Neural-network predictions for materials that may not exist (not first-principles results)

Calculations on the (213) surface of Sc6PS3 in P21/m with ML-DFT (r2SCAN) yield a specific surface energy of 1.05 J m⁻².

Calculations on the BiYO₃/potassium tantalate heterojunction on a (001) GdScO₃ substrate with an ML model of a dielectric-dependent hybrid with spin–orbit coupling (remark: this method failed a lab check) yield a conduction band offset Ec(second layer) − Ec(first layer) of -0.99 eV.

With ML-r2SCAN+rVV10, we obtain for a stack of two ThNI monolayers (remark: this method failed a lab check) a work of separation W_sep of 0.277 J m⁻².

Calculations on the Al₀.₅₆₂₅Ga₀.₄₃₇₅As₀.₆₈₇₅Sb₀.₃₁₂₅/Zn₀.₃₁₂₅Cd₀.₁₈₇₅Mg₀.₅S₀.₄₃₇₅Se₀.₅₆₂₅ heterojunction on a (001) In₀.₂₅Ga₀.₇₅As substrate with ML-HSE06 with spin–orbit coupling (remark: this method failed a lab check) yield a conduction band offset Ec(second layer) − Ec(first layer) of -0.43 eV.